## amorphous Ta0.62Al0.27Hf0.08Mo0.03
ML-r2SCAN results
remark: a learned potential made the glass
formation energy per atom: 0.0 eV atom⁻¹